Properties predicted by machine learning for real and hypothetical materials (not first-principles results).

formula; space group; method; result
LaRuYZn; F4̄3m; ML-r2SCAN meta-GGA; plasma frequency 4.28 eV
YPt2Si; Pnma; ML-r2SCAN meta-GGA; plasma frequency 2.81 eV
As₂Bi₃Sc₆Te; C2/m; ML-r2SCAN meta-GGA; plasma frequency 2.87 eV
Mg₂Tc₃; P4/nmm; ML-r2SCAN meta-GGA; intraband plasma energy at the r2SCAN level 3.54 eV
CuTe5; P-3m1; an ML model of the bands' velocities (r²SCAN, with PBEsol's spin-orbit correction); intraband plasma energy at the r2SCAN level 5.99 eV
AlGaTa₆; P4/mmm; ML-r2SCAN meta-GGA; plasma frequency 4.17 eV
Ba2Au3Zn4Mg; P-4m2; ML-r2SCAN meta-GGA; plasma frequency 4.18 eV
YRh2Ga2; I4/mmm; ML-r2SCAN meta-GGA; plasma frequency 4.89 eV